Estimated by a model fitted to DFT

wurtzite ZnO (space group P63mc), substitutional N on the O sublattice next to Sn substituting for Zn; ML-HSE06; pair binding energy for a Fermi level at the conduction band's bottom 1.59 eV
diamond cubic Si (space group Fd-3m), nearest-neighbour configuration of a single Ag atom replacing Si and Ag substituting for Si; surrogate HSE06; association energy for Ag_Si(0) + Ag_Si(0) → Ag_Si–Ag_Si(0) 1.71 eV
zinc-blende GaAs (space group F-43m), Cd on Ga's site next to Mo on Ga's site; surrogate HSE06; binding energy (positive if they attract) (between neutral defects) 1.11 eV
monoclinic HfO2 (space group P21/c), complex of a Cu interstitial and an O atom at an interstitial site; surrogate HSE06; binding energy for Cu_i(+2) + O_i(-2) → Cu_i–O_i(0) 1.48 eV
baddeleyite (ZrO2), complex of a vacant Zr site and one P atom in place of a host Zr atom at nearest-neighbour separation; surrogate HSE06; binding energy, neutral complex from neutral partners 3.53 eV
CaF2 (space group Fm-3m), Mo_int in the +1 charge state, fluorite-type; ML-predicted r2SCAN; diffusion barrier 1.82 eV
α-Al2O3, nearest-neighbor pair of tellurium on the oxygen site and substitutional germanium on the aluminum sublattice; ML-estimated HSE06; binding energy of the pair in charge state -1 0.85 eV
SiGe, ordered as zinc blende (the real alloy is random), substitutional S on the Ge sublattice next to an O atom at an interstitial site; ML-predicted HSE06; binding energy of the neutral pair 0.71 eV